Estimates for ideal, clean interfaces

At the ML-r²SCAN+rVV10 level, rhombohedral AlF3(0001) with a hexagonal SrPd5(0001) overlayer (remark: this method failed a lab check: work of separation) shows a work of separation per unit area of 0.84 J/m^2.
At the ML-r²SCAN+rVV10 level, fluorite-type RaF2(111) with a hexagonal Mg(10-10) overlayer (remark: this method failed a lab check: work of separation) shows a work of separation per unit area of 0.61 J/m^2.
At the ML-r²SCAN+rVV10 level, tetragonal Pt2Si(112) with a hexagonal Sr(10-10) overlayer shows a work of separation per unit area of 2.77 J/m^2.
At the ML-r²SCAN+rVV10 level, C49 ZrSi2(001) with a tetragonal Nb5Te4(110) overlayer shows a work of separation per unit area of 1.68 J/m^2.
At the ML-r²SCAN+rVV10 level, Pm-3n Nb3Sn(100) on I4/mmm Ca4Bi2O(001) (remark: this method failed a lab check: work of separation) shows a work of separation per unit area of 1.26 J/m^2.
At the ML-r²SCAN+rVV10 level, Pb(111) on C(111) (diamond structure) (remark: this method failed its lab check) shows an interface separation energy of 0.6 J/m^2.
At the ML-r²SCAN+rVV10 level, cubic CdSe(100) with a cubic CsAu(110) overlayer shows a work of separation per unit area of 0.66 J/m^2.
At the ML-r²SCAN+rVV10 level, CrB-type NiB(110) with a hexagonal Mn5Ge3(10-10) overlayer shows a work of separation per unit area of 2.89 J/m^2.
According to ML-r²SCAN+rVV10, cubic SnF3(100) with an orthorhombic SiSe2(010) overlayer has a work of separation per unit area of 0.31 J/m^2.
At the ML-r²SCAN+rVV10 level, tetragonal Pt2Si(101) with a cubic V3Sb(111) overlayer shows a work of separation per unit area of 4.1 J/m^2.
At the ML-r²SCAN+rVV10 level, face-centered cubic Pd(100) with a cubic Laves phase LuIr2(111) overlayer shows a work of separation per unit area of 4.49 J/m^2.
At the ML-r²SCAN+rVV10 level, Pnma TlAgTe(001) on F-43m GaN(110) shows a work of separation per unit area of 0.92 J/m^2.